Within ML-r²SCAN+rVV10, Ta(110) on top of MgF₂(100) (remark: this method failed a lab check) is found to have a work of interfacial separation per unit area of 0.68 J m⁻².

Os(0001) on top of MgTiO₃(10−14) was studied in ML-r²SCAN+rVV10 (remark: this method failed a lab check), where its work of interfacial separation per unit area equals 1.37 J m⁻².